Learned estimates of DFT results for known or invented materials (not first-principles results)

Mg₇Zn₂ in P6̄2m, No. 189 was studied in ML-r2SCAN meta-GGA, where its Debye temperature equals 349 K.
InScSeTe in R3m, No. 160 was studied in ML-HSE06 hybrid DFT, where its estimated least direct gap equals 1.39 eV.
Within ML-r2SCAN shifted to the HSE06 gap, Li₄Te₄Ti in I4̄2m, No. 121 is found to have a refractive index at 589 nm (across c) of 2.79.
Cu₃NiO₁₄V₄ in P1, No. 1 was studied in ML-r2SCAN shifted to the HSE06 gap, where its onset of direct absorption at 10 per μm equals 3.74 eV.
Within ML-r2SCAN shifted to the HSE06 gap, AcAg₃Nb₂O₈ in P3̄m1, No. 164 is found to have a refractive index at 589 nm (along c) of 2.04.
C₂HfV₂ in R3̄m, No. 166 was studied in ML-r2SCAN meta-GGA, where its volume equals 11.5 Å³/atom.
GaSc₆Zn₅ in Cmmm, No. 65 was studied in ML-r2SCAN meta-GGA, where its least unscreened plasma energy over polarisations equals 3.56 eV.
Within ML-r2SCAN+rVV10 shifted to the HSE06 gap, HfH2F2 in P21 is found to have a birefringence at long wavelengths of 0.155.
Within ML-r2SCAN meta-GGA, UFe3Si2 in Imma is found to have a Poisson ratio of 0.266.
Within ML-r2SCAN meta-GGA, CLa₂O₅ in P2₁/c, No. 14 is found to have a total infrared intensity of 7517 km/mol.
AlAuO₃ in Pbcm, No. 57 was studied in ML-r2SCAN meta-GGA, where its vibrational free energy (600 K) equals -24 meV/atom.
Cu₆NbTaTe₈ in P4̄m2, No. 115 was studied in ML-r2SCAN meta-GGA, where its largest thickness coupling k2 equals 0.14 %.